Learned estimates of DFT results:

ML-r2SCAN+rVV10 run on Pb(110)/ML PbI2 junction finished: unrelaxed work of separation = 0.24 J/m²
ML-DFT (PBEsol) run on NbGe5 (Pmma) finished: shear modulus = 63 GPa